Approximate values from a learned model for possibly hypothetical materials.

| Formula | Symmetry | Method | HSE06-D4 adsorption energy of CO [eV] |
|---|---|---|---|
| Fe₅W₂Cu(1 1 6) slab | I4/mmm, #139 | an ML model of the study of adsorption in HSE06+D4 (starting from r2SCAN's structures) | -2.6 |